# Output of a DFT surrogate for materials that may not exist (not simulated directly)

crystal; space group; theory; lowest bulk plasmon energy [eV]
Cu6Au5In; Cmmm; ML-DFT-r2SCAN; 14
LaYNi4; F-43m; ML-DFT-r2SCAN; 12
La12Zn6Al; Im-3; ML-DFT-r2SCAN; 11
Ba2RuAuSi2; P-4m2; ML-r²SCAN+rVV10; 11
Sc3NiAgBi3Rh; P3m1; ML-DFT-r2SCAN; 14
Ba2Sr3In5Sn; P-6m2; ML-DFT-r2SCAN; 10
SrPt5; P4/mmm; ML-DFT-r2SCAN; 15
Au3Pd4Al4; I-43m; ML-DFT-r2SCAN; 15
Ni3Pd2Pt3; C2/m; ML-DFT-r2SCAN; 21
La4Ta3Cu3Si5BRu2; P3m1; ML-DFT-r2SCAN; 15
Zn4CSe3; I4/mmm; ML-DFT-r2SCAN; 9
Sc2CuNi; P21/m; ML-DFT-r2SCAN; 13